Estimates, from a fitted model

# ML-estimated highest optical mode frequency [cm-1]; ML-estimated room-temperature thermal conductivity [W/(m K)]; ML-estimated heat of formation [eV/at.]; ML-estimated Debye temperature [K]
FeSnTe3, 217 1.51 -0.21 160
B3CuH5O8, 3155 3.47 -1.7 460
potassium sodium gallium phosphide KNa8Ga3P6, 351 1.58 -0.57 320
CoH5CNI2O2, 3120 1.27 -0.64 200
elpasolite F6InNaRb2, 503 2.07 -3.0 300
P0.9As0.1, 490 9.0 -0.04 300
lead iridium antimonide PbIrSb, 178 4.46 -0.26 220
Br6Cl2Fe2S5Zn6, 392 1.61 -1.0 210
Zn0.92Fe0.08S, 336 5.9 -1.0 340
As2Eu2S5, 365 1.21 -1.2 230
CeBiAu, 150 1.41 -0.78 180
NaLiMoO4, 907 2.43 -2.2 410
lithium chromium cadmium arsenide Li12Cr2Cd3As8, 373 2.41 -0.61 320
LaNa2O8RbV2 [P-3m1], 928 1.77 -2.7 340
Br3O6WY3 [P6_3/m], 785 1.55 -3.0 310
vanadium tungsten nitride V0.7W0.3N1.03, 569 26.4 -0.9 650
cesium manganese hydride Cs2MnH9, 1927 1.47 -0.12 190
rubidium sodium platinum carbide RbNaPtC2, 1834 2.90 -0.11 220
CeClCO2, 1293 2.16 -2.5 310
LiBr0.96Cl0.04, 186 1.43 -1.8 260
K2Ag2IrO4, 654 1.49 -1.0 210
lithium hafnium germanide LiHf2Ge3, 336 12.7 -0.61 350
cesium rhenium bromide Cs2ReBr6 [Fm-3m], 233 0.57 -1.3 110
GeS0.5Se1.5, 386 2.27 -0.37 180